Estimates for ideal, clean interfaces

Ga (111) on top of Rh (100)
functional: ML-predicted r²SCAN+rVV10
work per unit area to separate the interface into two free surfaces: 4.5 J/m²

Nb6C5 (110) on top of Cr3C (010)
functional: ML-predicted r²SCAN+rVV10
work per unit area to separate the interface into two free surfaces: 5.9 J/m²

ZrSi2 (001) on top of Rb2ZnCl4 (001)
functional: ML-predicted r²SCAN+rVV10
remark: this method failed a lab check: work of separation
work per unit area to separate the interface into two free surfaces: 0.5 J/m²

Mo (100) on top of CsH (100)
functional: ML-predicted r²SCAN+rVV10
remark: this method failed a lab check: work of separation
work per unit area to separate the interface into two free surfaces: 1.2 J/m²

ThNi2 (10-10) on top of Ti5Si3 (10-10)
functional: ML-predicted r²SCAN+rVV10
work per unit area to separate the interface into two free surfaces: 4.7 J/m²

CoGa3 (100) on top of TiN (100)
functional: ML-predicted r²SCAN+rVV10
work per unit area to separate the interface into two free surfaces: 1.6 J/m²

Pm-3m LiTl(100) on Fm-3m Rb2SnCl6(100)
functional: ML-predicted r²SCAN+rVV10
remark: this method failed a lab check: work of separation
work per unit area to separate the interface into two free surfaces: 0.3 J/m²

Cu (110) on top of LiZnP (110)
functional: ML-predicted r²SCAN+rVV10
remark: this method failed a lab check: work of separation
work per unit area to separate the interface into two free surfaces: 1.7 J/m²